A fitted model's guesses (not first-principles results).

[ML-DFT-HSE06] rhombohedral Ba3LuBiS6 (space group No. 167): estimated band-gap energy = 2.9 eV
[ML-DFT-PBEsol] YScO3 (space group Pnma) (remark: without LO-TO splitting): highest Γ-point phonon frequency = 660 cm⁻¹